Learned estimates of DFT results for possibly hypothetical materials

According to ML-r2SCAN, Hf1 Te2 Zn9 (space group R3̄m, rhombohedral) has a mean sound speed of 2.22 km/s.
According to ML-r2SCAN, Al1 B1 Ta1 (space group Pnma, orthorhombic) has a mean sound speed of 4.17 km/s.
At the ML-r2SCAN level, Ac5Nb18Fe3Rh2N3 (space group P-6m2) shows a mean sound speed of 2.72 km/s.
At the ML-r2SCAN level, Ca3 Rh4 Sn1 (space group P4/mmm, tetragonal) shows a mean sound speed of 2.78 km/s.
According to ML-r2SCAN, Te2Pt8As (space group Amm2) has a mean sound speed of 1.64 km/s.
At the ML-r2SCAN level, N5 Np4 (space group I4/m, tetragonal) shows a mean sound speed of 2.76 km/s.
At the ML-r2SCAN level, Al3 Ge2 Ir1 La3 (space group P6̄2m, hexagonal) shows a mean sound speed of 2.94 km/s.
At the ML-r2SCAN level, Ag1 Ho1 In1 (space group P6̄2m, hexagonal) shows a mean sound speed of 2.22 km/s.
At the ML-r2SCAN level, La2CoRhSi4 (space group Amm2) shows a mean sound speed of 3.51 km/s.
At the ML-r2SCAN level, Ga8 Pd1 Sb4 Si2 (space group I4̄2m, tetragonal) shows a mean sound speed of 2.81 km/s.
At the ML-r2SCAN level, S5 Sn4 Sr3 (space group R3̄m, rhombohedral) shows a mean sound speed of 2.50 km/s.
At the ML-r2SCAN level, La1 Sn1 Ta1 (space group P4/nmm, tetragonal) shows a mean sound speed of 2.20 km/s.
At the ML-r2SCAN level, Ba1 Cu8 Fe1 O10 (space group Amm2, orthorhombic) shows a mean sound speed of 2.91 km/s.
According to ML-r2SCAN, Ge6 Ir7 Mg4 Y1 (space group I4/m, tetragonal) has a mean sound speed of 2.72 km/s.
At the ML-r2SCAN level, La3 Mg7 Tl4 (space group C2/m, monoclinic) shows a mean sound speed of 2.36 km/s.
According to ML-r2SCAN, La3 Si2 Zn4 (space group C2/m, monoclinic) has a mean sound speed of 2.98 km/s.
According to ML-r2SCAN, Ga1 Hf2 Zn7 (space group P4̄m2, tetragonal) has a mean sound speed of 2.70 km/s.
According to ML-r2SCAN, Pt6 W1 Zn1 (space group P4/mmm, tetragonal) has a mean sound speed of 2.53 km/s.
At the ML-r2SCAN level, P1 Y1 Zr2 (space group Cmcm, orthorhombic) shows a mean sound speed of 3.48 km/s.
According to ML-r2SCAN, Ca4La3Mg10Cu (space group I41/amd) has a mean sound speed of 2.73 km/s.
According to ML-r2SCAN+rVV10, Ba1 Cu2 Sb1 (space group Pmmn, orthorhombic) has a mean sound speed of 2.05 km/s.
At the ML-r2SCAN level, Ag6 Al1 Sn1 (space group Amm2, orthorhombic) shows a mean sound speed of 1.74 km/s.
According to ML-r2SCAN, Ag1 Mg4 Pd3 (space group R3̄m, rhombohedral) has a mean sound speed of 2.43 km/s.
According to ML-r2SCAN, Pd1 Sb1 Y1 (space group P6₃mc, hexagonal) has a mean sound speed of 2.65 km/s.